Estimated by a model fitted to DFT

Calculations on a B_Zr-Ge_Zr pair in m-ZrO₂ with ML-DFT-HSE06 (remark: shallow levels aren't counted) yield a trap depth E_c − E_t (+/2+) of 4.7 eV.

Calculations on a Ba_Si-C_O pair in alpha-quartz SiO₂ with ML-predicted DFT-HSE06 (remark: shallow levels aren't counted) yield a trap depth E_c − E_t (4-/2-) of 1.02 eV.

With ML-DFT-HSE06, we obtain for La on Ga's site next to Ta on Ga's site in β-Ga2O3 (C2/m) (remark: shallow levels aren't counted) a trap depth E_c − E_t (+/2+) of 0.8 eV.

Calculations on an In_Mg-Ti_Mg pair in MgO with surrogate DFT-HSE06 (remark: shallow levels aren't counted) yield a trap depth E_c − E_t (0/+) of 0.59 eV.